Predictions of a model fitted to DFT for real and hypothetical materials:

| crystal | symmetry | method | remark | highest optical phonon frequency at Γ [cm⁻¹] |
|---|---|---|---|---|
| NiSe3O9 | Cc | ML-r²SCAN+U | without LO-TO splitting | 969 |